Surrogate-model predictions for known or invented materials (not first-principles results)

platinum(111)/single-layer hafnium diselenide junction / ML-r²SCAN+rVV10 / unrelaxed work of separation 1.07 J/m²
nickel(111)/single-layer hafnium disulfide junction / ML-r²SCAN+rVV10 / unrelaxed work of separation 1.34 J/m²